Properties predicted by machine learning for possibly hypothetical materials.

ML-r2SCAN+U run on MgNiGeO₄ (space group Imma) finished: log moment slope with log volume = 0.01
ML-r2SCAN+U run on BaMnF₆ (barium manganese fluoride) (space group Fm3̄m) finished: log moment slope with log volume = 0.06
ML-r2SCAN+rVV10 run on HfVSe₄ (hafnium vanadium selenide) (space group C2/m) finished: log moment slope with log volume = 0.32
ML-r²SCAN run on Ca₄Mg₄Ga₂NiPt (space group Immm) finished: log moment slope with log volume = 1.86
ML-r²SCAN run on TaCrC2 (space group R-3m) finished: log moment slope with log volume = 1.21
ML-r²SCAN run on CoInV₃Se₈ (cobalt indium vanadium selenide) (space group R3m) finished: log moment slope with log volume = 0.60
ML-r²SCAN run on Ca₅NbCu₂Si (calcium niobium copper silicide) (space group P4/mbm) finished: log moment slope with log volume = 1.20
ML-r²SCAN run on LaSc₃Co₂Ru₂C₄ (space group P4/mmm) finished: log moment slope with log volume = 2.39
ML-r²SCAN run on Ta2Mn2Fe5Pd (space group R-3m) finished: log moment slope with log volume = 1.27
ML-r2SCAN+U run on Cs2Li3FeO4 (space group Ibam) finished: log moment slope with log volume = 0.03
ML-r²SCAN run on MoMnAs (molybdenum manganese arsenide) (space group Pnma) finished: log moment slope with log volume = 1.36
ML-r²SCAN run on Mg₁₅Sc₂Zn₅Fe₁₂Sn (space group Pm) finished: log moment slope with log volume = 0.68
ML-r2SCAN+rVV10 run on Mn₂AgSe₆ (manganese silver selenide) (space group P3̄1m) finished: log moment slope with log volume = 0.50
ML-r²SCAN run on SrZrNi4 (space group F-43m) finished: log moment slope with log volume = 5.55
ML-r²SCAN run on V₂Sc₂C (vanadium scandium carbide) (space group P1) finished: log moment slope with log volume = 4.71
ML-r2SCAN+U+rVV10 run on ZnFe2O3(O2) (space group Pmmn) finished: log moment slope with log volume = 0.22